1. MnAl₂ (space group #62): ML-r²SCAN interband ε2 (0.75 eV) 46.6